compound	space group	functional	effective mass of electrons [m_e]
Tl4GaBr5	I4/mmm	ML-r2SCAN+rVV10	0.34
C14H9CuNO5	P2_1	ML-r2SCAN+rVV10	18.8
Rb2HgTe2	Pbam	ML-r2SCAN+rVV10	0.50
BaLa2O4	Fd-3m	ML-HSE06 with spin-orbit coupling where it matters, over all directions	0.53
MgAl2TiO6	Pna2_1	ML-r2SCAN+rVV10	8.8
CoTiNbO6	P4_2nm	ML-r2SCAN+U	1.42
RbKLiAlF6	P2/c	ML-DFT-r2SCAN	0.57
Fr2CsRh3F12	P-1	ML-DFT-r2SCAN	7.6
SrWO4	Ia-3d	ML-r2SCAN+U	1.62
GeHNaN2	P2_12_12_1	ML-r2SCAN+rVV10	0.35
C28H10F10	P-1	ML-r2SCAN+rVV10	4.4
Co2GeVO6	R3	ML-r2SCAN+U	8.3
La18Mg12O41	Cm	ML-r2SCAN+U	4.5
Na2NiTiO4	Pbcm	ML-r2SCAN+U	2.62
AgMgF5	C2/c	ML-r2SCAN+rVV10	3.8
TlInGaI3	P21	ML-r2SCAN+rVV10	0.43